Calculated results with some random noise added

C on Si's site next to a vacancy of Si in 3C-SiC was studied in approximate HSE06 (remark: C_Si–v_Si can rearrange into a lower defect; v_Si can rearrange into a lower defect), where its binding energy, neutral complex from neutral partners equals 0.27 eV.